{"compound": "CdIn2SnP4", "space_group": "I-4", "system": "at 300 K", "method": "ML-r2SCAN", "isotopically pure lattice thermal conductivity [W/mK]": 26}
{"compound": "Ba2Co2P2Te2O13", "space_group": "C2/c", "system": "at 300 K", "method": "ML-r2SCAN", "isotopically pure lattice thermal conductivity [W/mK]": 1.4}